Q: What does ML-DFT (r2SCAN) give for AgZn2InS4 (space group I-42m)?
A: The mean electron mass is 0.18 m_e.

Task: estimate the ML-DFT (r2SCAN) result for BaIn5O8 (space group R-3m, no. 166).
Answer: energy of formation -1.9 eV/atom

Q: What does ML-DFT (r2SCAN) give for Zr10Ga7Te7 (space group C2/m)?
A: The phonon-limited resistivity at 300 K is 66 μΩ cm.

Q: What does ML-DFT (r2SCAN) give for Ge (001) contacted by AuSn?
A: The interface energy is 0.7 J/m².

Q: What does ML-r²SCAN+rVV10 give for amorphous Al71Si21Hf8 oxynitride with 39% N (remark: a learned potential made the glass)?
A: The Young's modulus is 179 GPa.

Task: estimate the ML-r²SCAN+rVV10 result for strontium perchlorate (space group Fddd, no. 70).
Answer: shear modulus 19 GPa

Q: What does ML-DFT (r2SCAN) give for As3CuGeHfNi6 (space group P4/nmm, no. 129)?
A: The bulk modulus is 169 GPa.

Q: What does ML-DFT (r2SCAN) give for B12Mn2Nb12Nd5Ti3 (space group Pmm2, no. 25)?
A: The energy of formation is -0.4 eV/atom.

Task: estimate the ML-r²SCAN+rVV10 with HSE06 band edges result for monolayer SnSe2 on a TiSe2 electrode (remark: this method failed a lab check).
Answer: electron barrier 0.4 eV

Task: estimate the ML-DFT (r2SCAN) result for CoGa2NiRh4 (space group P4/mmm, no. 123).
Answer: plasma frequency 4.1 eV

Q: What does ML-r²SCAN+U+rVV10 give for the (100) face of Cs2O10Ti3Y2 (space group C2/c, no. 15)?
A: The surface energy is 0.1 J/m2.

Q: What does ML-r²SCAN+rVV10 give for amorphous In–Ge–Sb–Te (6 at.% In, 30 at.% Ge, 10 at.% Sb and 54 at.% Te) (remark: a learned potential made the glass)?
A: The Young's modulus is 26 GPa.

Q: What does ML-DFT (r2SCAN) give for Ge3SiSnSr3Te10 (space group P1, no. 1)?
A: The energy of formation is -0.7 eV/atom.

Task: estimate the ML-DFT (r2SCAN) result for nitrogen in copper at 800 K.
Answer: free energy of segregation to grain boundaries -0.6 eV

Q: What does ML-r²SCAN+rVV10 with HSE06 band edges give for the orthorhombic Nb2B3 (010)/pyrochlore La2Zr2O7 (110) interface (remark: this method failed a lab check)?
A: The electron barrier is 1.5 eV.

Task: estimate the ML-DFT (r2SCAN) result for a neutral missing oxygen atom in titanium(III) borate (space group R-3c, no. 167) (O-rich regime).
Answer: defect formation energy 6.6 eV

Task: estimate the ML-r²SCAN on a learned potential's paths result for migration of the silver interstitial in Ag6Al5 (space group Cm, no. 8) (path: the easiest).
Answer: migration barrier 0.2 eV

Task: estimate the ML-r²SCAN+rVV10 with HSE06 band edges result for monolayer WS2 on a Ni (100) electrode (remark: this method failed a lab check).
Answer: electron barrier 0.9 eV

Q: What does ML-r²SCAN+rVV10 give for cubic Ge (110) covered by tetragonal Si3Ge (112) [diamond structure (110)], lattice match 2 (remark: this method failed a lab check)?
A: The work of separation is 2.8 J/m².

Task: estimate the ML-r²SCAN+U result for CdCo4Cs4F20Sr (space group C2, no. 5).
Answer: predicted band gap 2.5 eV

Task: estimate the ML-r²SCAN+U result for Li2CoO3 (space group Pnma) (at 300 K).
Answer: isotopically pure lattice thermal conductivity 8 W/(m K)

Task: estimate the ML-DFT (r2SCAN) result for BiPPt2Sr (space group I4/mmm, no. 139).
Answer: bulk modulus 99 GPa

Task: estimate the ML-DFT (r2SCAN) result for CdS (0001) contacted by YPt2.
Answer: interface energy -0.4 J/m²

Task: estimate the ML-DFT (r2SCAN) result for one aluminum and one indium atom with their lattice sites swapped in ordered In0.25Al0.75N (space group P-43m, no. 215) (charge: 0).
Answer: energy to exchange two nearby atoms -0.4 eV

Task: estimate the ML-DFT (r2SCAN) result for the (001) face of Ho5PdSb2 (space group P4/mmm, no. 123).
Answer: surface energy 0.8 J/m2

Task: estimate the ML-r²SCAN+rVV10 result for Br6Fr2NaSc (space group Fm-3m, no. 225).
Answer: mean electron mass 4 m_e

Q: What does ML-r²SCAN+rVV10 with HSE06 band edges give for R-3m Bi2Te3(0001) on Pm-3m SrZrO3(100)?
A: The valence offset (film less substrate) is 0.7 eV.

Task: estimate the ML-r²SCAN+rVV10 with HSE06 band edges result for the tetragonal HfH2 (101)/cubic CdF2 (111) interface (remark: this method failed a lab check).
Answer: electron barrier 0.1 eV

Q: What does ML-r²SCAN+rVV10 give for InGeS3 in bilayer form (remark: this method failed a lab check)?
A: The work of separation is 0.25 J/m².

Q: What does ML-hybrid DFT (HSE06) give for silicon incorporated on the gallium sublattice in AgGaSe4Zn2 (space group I-42m, no. 121) (remark: further charges may be stable)?
A: The transition level above valence band (+1/0) is 1.8 eV.

Task: estimate the ML-r²SCAN, quasi-harmonic to first order result for Li12TcIrPtO12 (space group P-1).
Answer: mean linear thermal expansion at 300 K by r2SCAN 17 10⁻⁶/K

Task: estimate the ML-DFT (r2SCAN) result for a neutral missing sulfur atom in BeK2S4Si (space group C2/c, no. 15) (S-rich regime).
Answer: defect formation energy 2.9 eV